Rough figures, taken from calculations and perturbed at random

{"compound": "monoclinic HfO2", "space_group": "P21/c", "system": "Ba on Hf's site next to N on O's site", "method": "approximate HSE", "binding energy (positive if they attract) (Ba_Hf(-2) + N_O(-1) → Ba_Hf–N_O(-3)) [eV]": -0.45}
{"compound": "monoclinic gallia", "system": "molybdenum substituting for gallium", "method": "approximate HSE", "transition level above valence band (+2/+1) [eV]": 2.27}
{"compound": "elemental silicon (Si)", "system": "substitutional nitrogen neighboring an oxygen interstitial defect", "method": "approximate HSE", "binding energy (positive if they attract) (between neutral defects) [eV]": 0.81}
{"compound": "gallium mononitride (GaN)", "system": "beryllium substituting for gallium neighboring a nitrogen monovacancy", "method": "approximate HSE", "binding energy (positive if they attract) (Be_Ga(-1) + v_N(+1) → Be_Ga–v_N(0)) [eV]": 0.88}
{"compound": "theta-aluminium oxide", "space_group": "C2/m", "system": "magnesium substituting for aluminum neighboring an aluminum monovacancy", "method": "approximate HSE", "remark": "Mg_Al–v_Al can rearrange into a lower defect", "binding energy (positive if they attract) (between neutral defects) [eV]": -0.13}
{"compound": "alpha-quartz SiO2", "space_group": "P3221", "system": "F on O's site next to N on O's site", "method": "approximate HSE", "remark": "F_O–N_O(0) has rearranged away from the named sites", "transition level above valence band (0/-2) [eV]": 7.37}